Compound	Symmetry	System	Functional	Remark	Transition level above valence band (0/-1) [eV]
rhombohedral Ag3NTeO3	R3c, no. 161	Ag vacancy (VAg)	ML-r²SCAN with HSE06 band edges	further charges may be stable	0.77